Surrogate-model predictions

crystal, theory, remark, work of separation [J/m²]
Fd-3m NdMg2(100) on Pbam PbZrO3(001), ML-estimated r²SCAN+rVV10, this method failed a lab check: work of separation, 2.1
Ba2PdF6(100) [Cmce]/germanium telluride (100) [Fm-3m], ML-estimated r²SCAN+rVV10, -, 0.6
SmRh(110) [Pm-3m]/nickel carbide (01-12) [R-3c], ML-estimated r²SCAN+rVV10, -, 3.5
tungsten disilicide (101) [I4/mmm]/iridium(111) [Fm-3m], ML-estimated r²SCAN+rVV10, -, 4.7
MgBe2N2(0001) [P-3m1]/gallium oxide (0001) [R-3c], ML-estimated r²SCAN+rVV10, -, 2.5
NbPd3(001) [I4/mmm]/LuIr2(100) [Fd-3m], ML-estimated r²SCAN+rVV10, -, 5.1
Pm-3m YbIn(110) on P63/mmc K3Bi(0001), ML-estimated r²SCAN+rVV10, this method failed a lab check: work of separation, 0.7
titanium monosilicide (001) [Pnma]/ZrRu(110) [Pm-3m], ML-estimated r²SCAN+rVV10, -, 3.4
lithium zinc nitride (100) [F-43m]/boron arsenide (100) [F-43m], ML-estimated r²SCAN+rVV10, -, 3.2
Pa-3 MgSe2(110) on P-43m Cu3TaS4(110), ML-estimated r²SCAN+rVV10, -, 0.8
PdCoO2(0001) [R-3m]/chromium aluminum carbide (0001) [P6_3/mmc], ML-estimated r²SCAN+rVV10, -, 6.7
PaAs(100) [Fm-3m]/ScRh3(111) [Pm-3m], ML-estimated r²SCAN+rVV10, -, 3.6
tantalum diboride (10-12) [P6/mmm]/HoTl(110) [Pm-3m], ML-estimated r²SCAN+rVV10, -, 3.2
Fd-3m ScNi2(111) on R-3m RbHoSe2(0001), ML-estimated r²SCAN+rVV10, this method failed a lab check: work of separation, 0.4
R-3m RbErO2(10-14) on P3221 SiO2(10-11), ML-estimated r²SCAN+rVV10, -, 2
silver(111) [Fm-3m]/hafnium dihydride (101) [I4/mmm], ML-estimated r²SCAN+rVV10, -, 1.9
gallium oxide (10-11) [R-3c]/zinc oxide (10-10) [P6_3mc], ML-estimated r²SCAN+rVV10, -, 1.8
dititanium carbide (110) [Fd-3m]/uranium trioxide (110) [Pm-3m], ML-estimated r²SCAN+rVV10, this method failed a lab check: work of separation, 4
Fm-3m ThO2(111) on R-3m Sr2NI(11-20), ML-estimated r²SCAN+rVV10, -, 0.5
ZrMo2(110) [Fd-3m]/LaRu2(100) [Fd-3m], ML-estimated r²SCAN+rVV10, -, 4.6
TiGa3(001) [I4/mmm]/palladium(110) [Fm-3m], ML-estimated r²SCAN+rVV10, -, 4.4
niobium-germanium(110) [Pm-3n]/TiTc(110) [Pm-3m], ML-estimated r²SCAN+rVV10, -, 4.9
RuAl(110) on B-ended ScB2(11−21) (aluminium diboride structure), ML-estimated r²SCAN+rVV10, "this method has passed no lab check, and failed one on pairs that react", 4.2
ScAlN2(110) [Pmc2_1] [wurtzite (10-10)]/InGaP2(100) [P-4m2] [zincblende (110)], ML-estimated r²SCAN+rVV10, -, 1
titanium(0001) on a N-terminated tungsten carbide-structured tantalum nitride (10−12) substrate, ML-estimated r²SCAN+rVV10, "this method has passed no lab check, and failed one on pairs that react", 4.8
P4/mmm CoPt(101) on Pnma PdGe(101), ML-estimated r²SCAN+rVV10, -, 3.3
P4/nmm TaMoN(001) on F-43m CdSe(100), ML-estimated r²SCAN+rVV10, this method failed a lab check: work of separation, 1
tantalum hemicarbide (10-10) [P-3m1]/distrontium silicide (100) [Pnma], ML-estimated r²SCAN+rVV10, this method failed a lab check: work of separation, 2.2
ThNiSn(110) [F-43m]/lead bromide (101) [Pnma], ML-estimated r²SCAN+rVV10, -, 1.3
magnesium stannide (110) [Fm-3m]/magnesium oxide (100) [Fm-3m], ML-estimated r²SCAN+rVV10, -, 0.4
cadmium(10-10) [P6_3/mmc]/zirconium monotelluride (10-10) [P-6m2], ML-estimated r²SCAN+rVV10, -, 0.6
Ta2Se(001) [P4/nmm]/TaMoN(001) [P4/nmm], ML-estimated r²SCAN+rVV10, -, 0.9